SiGe(110) with an InBi overlayer was studied in ML-DFT-r2SCAN, where its interface energy equals 0.6 J/m².
Within ML-r2SCAN with HSE06 band edges, interstitial C in C8H4K2O4 (space group P21/c) (in the growth that favours it most) (remark: further charges may be stable) is found to have a formation energy with Fermi level in mid gap of 3.4 eV.
Nitrogen substituting for sulfur (NS) in Na2Cr2HfS6 (space group C2/m) (in the growth environment that most promotes this defect) was studied in ML-r2SCAN+rVV10 with HSE06 band edges (remark: further charges may be stable), where its formation energy with Fermi level in mid gap equals 1.7 eV.
An isolated La solute atom in Bi (space group R-3m) was studied in ML-r2SCAN+rVV10, where its heat of solution from its element equals -1.3 eV.
Within ML-r2SCAN+U+rVV10, Ce2SCl4 (space group C2/c) is found to have a mean electron effective mass of 46 m_e.
Within ML-DFT-HSE06, the LiSi2N3 (100) surface (space group C2/m) (from the bulk band edges) is found to have an ionization energy of 5.8 eV.
PdZrBr6 (space group P21/m) was studied in ML-r2SCAN and HSE06, where its electronic permittivity equals 4.3.
Pd6Pt2Al (space group P4/m) was studied in ML-DFT-r2SCAN, where its formation energy equals -0.3 eV/atom.
The Ba–Pd antisite pair in BaPdO3 (space group C2/m) (charge: 0) was studied in ML-DFT-r2SCAN, where its energy to exchange two nearby atoms equals 5.1 eV.
Within ML-r2SCAN+rVV10, Ga0.15Ge0.25Se0.6 glass (remark: a learned potential made the glass) is found to have a density of 4.6 g/cm³.
Within ML-r2SCAN+rVV10 with HSE06 band edges, P41212 SiO2(001) on P3221 SiO2(10-11), fit 2 is found to have a valence offset (film less substrate) of 0.0 eV.
Within ML-DFT-r2SCAN, crystalline Zr3Ca on an a-Al2O3 substrate (remark: a learned potential made the glass; this method failed a lab check) is found to have an effective work function of 3.3 eV.